Estimates, from a fitted model

For each compound: ML-estimated volume per atom V₀ [Å³]; ML-estimated total thermal conductivity [W/m·K]; ML-estimated linear thermal expansion coefficient [10⁻⁶/K]; ML-estimated bulk modulus B [GPa]
Cs3H7I11OClF, 31.4 0.41 36.5 10
TlLaSiS4, 25.2 0.8 14.2 33
NaC2SOF, 15.78 1.6 28.2 16
W3Er2O12, 14.29 2.4 6.9 73
Nd3InFe4S3Se7, 22.2 1.1 12.4 59
H8C16Se8I4O4F (space group P-1, triclinic), 17.21 1.7 25.2 12
CaH4As2O6, 11.80 1.6 21.6 35
Ba3TbSn6F21, 17.29 0.77 22.1 28
B13S2, 8.71 64 5.8 180
Sn2Ag2Ca, 24.3 41 18.9 58
Fe2SrAs2H2O10 (space group C2/m, monoclinic), 11.41 3.2 9.3 90
Lu2Tm6SrO13, 14.01 2.5 9.0 150
Os2CaP2, 16.20 20 10.3 120
KH2S0.95AsSe0.05O3, 14.95 1.0 28.9 22
B26H12Cl4FeS14, 14.54 4.4 18.6 20
Mn3As4H12S16N2, 17.23 1.4 18.4 20
CdPH5C4S4N2, 15.25 1.6 21.7 11
Cr2Cs2HNO6, 16.44 1.3 21.8 38
FeZr2AgCl11, 25.5 0.72 20.9 17
H9C6IBrClO, 13.18 1.5 31.3 10
Nb11Hg4O30 (space group R-3m, rhombohedral), 12.28 2.0 6.7 150
Li2Ge3O7, 10.61 5.9 10.1 100
Mn1.94VZn0.06HO5, 11.45 2.4 9.8 90
Ba0.8Sr1.2SnO4, 15.30 2.4 9.8 120
Zr6PbI14, 34.8 1.1 21.9 23
Rb2P2O5F2, 16.99 1.0 29.2 23
TaC4ClF10 (space group P2_1/c, monoclinic), 15.03 1.6 29.0 10
Ru2AuLa, 19.21 11 9.7 130
Ca2SmCu4O8, 11.97 3.1 13.3 120
H8AlS6N4Cl, 14.62 1.4 27.3 14
CaCoSiHO5, 9.97 3.2 10.0 120
Tm5GaSi4NiO18, 11.38 3.1 7.1 180